1. VNiTe5 in Cmcm: ML-r2SCAN+rVV10 bare plasma frequency ωpl 3.0 eV
2. amorphous 36ZnO·35HfO₂·29SnO₂: ML-r2SCAN+rVV10 (remark: a learned potential made the glass) formation energy E_f -2.5 eV/atom
3. V2Mo2O11 in C222, (110) surface: ML-r2SCAN+U+rVV10 ionisation energy 8.2 eV
4. tetragonal Co₃SnTeAs₃O₁₂ in I4̄m2, #119: ML-r2SCAN+rVV10 (remark: without LO-TO splitting) highest Γ-point phonon frequency 864 1/cm
5. amorphous Si₀.₆₆La₀.₂₅Al₀.₀₉O₀.₇₃₂N₀.₇₃₂: ML-r2SCAN (remark: a learned potential made the glass) dielectric constant κ (static) 12
6. Co₈₀Ga₁₁Ni₅B₄ glass: ML-r2SCAN (remark: a learned potential made the glass; the modulus is about 15% above a fully relaxed glass's) E 143 GPa
7. tetragonal Al₅Pd₆Rh₄Au₂₅ in P4₂/mcm, #132: ML-r2SCAN bare plasma frequency ωpl 4.3 eV
8. tetragonal YZrRhIr in P4mm, #99: ML-r2SCAN bare plasma frequency ωpl 5.1 eV
9. ZnGa₂O₄(111) on Cs₂TeCl₆(110): ML-r2SCAN+rVV10 (remark: this method failed a lab check) W_sep 0.9 J m⁻²
10. PbSnO3/KTaO3 on GdScO3(001): an ML model of a dielectric-dependent hybrid with spin–orbit coupling (remark: this method failed a lab check) valence band discontinuity ΔEv (positive if higher in PbSnO₃) 0.6 eV
11. monoclinic Y₂MgSnO₆ in P2₁/c, #14, migration of the Mg vacancy, ion charge: 3, path: the easiest: ML-HSE06 on a learned potential's paths barrier height for migration 2.8 eV
12. NaTlGa2Te3 in C2/m, (10-1) surface, from the bulk band edges: ML-r2SCAN+rVV10 ionisation energy 4.6 eV
13. BaCO₃(001) on Si(111): ML-r2SCAN+rVV10 (remark: this method failed a lab check) W_sep 0.6 J m⁻²
14. crystalline NbTiN₂/a-HfSiO₄ stack: ML-r2SCAN (remark: a learned potential made the glass; this method failed a lab check) effective metal work function 3.9 eV
15. Li in the Pt matrix (T = 700 K): ML-r2SCAN grain boundary segregation free energy 0.0 eV
16. orthorhombic LiMgIn₂S₄ in Imma, #74: ML-r2SCAN (remark: without LO-TO splitting) highest Γ-point phonon frequency 308 1/cm
17. amorphous SiO2/HfO2 with an oxide layer of 75% W and 25% Dy: ML-r2SCAN (remark: a learned potential made the glass; this method failed a lab check; the HfO2 is largely crystalline) gate threshold voltage shift -0.20 V
18. orthorhombic In₆NiPdRh₆ in Immm, #71: ML-r2SCAN E_f -0.4 eV/atom
19. tetragonal Cu₂InAlTe₄ in I4̄, #82, Mg dopant on an In site (MgIn): an ML model of the study of a defect (r2SCAN+rVV10, against HSE06's band edges) (remark: further charges may be stable) formation energy of the defect with the Fermi level at mid-gap, under growth conditions that favour it -0.1 eV
20. junction between YLuO₃ and KNbO₃ grown on NaNbO₃(001): an ML model of a dielectric-dependent hybrid with spin–orbit coupling (remark: this method failed a lab check) conduction band discontinuity ΔEc (positive if higher in KNbO₃) -3.9 eV
21. cubic GdCu₄In in F4̄3m, #216: ML-r2SCAN bare plasma frequency ωpl 1.3 eV
22. monoclinic TiTa₃C in P2₁/m, #11: ML-r2SCAN αV/3 at 300 K 6 ×10⁻⁶ K⁻¹
23. orthorhombic AgPt₈AuSe₁₆ in Ima2, #46: ML-r2SCAN+rVV10 E_f -0.3 eV/atom
24. B in the Ta matrix (T = 900 K): ML-r2SCAN grain boundary segregation free energy -2.5 eV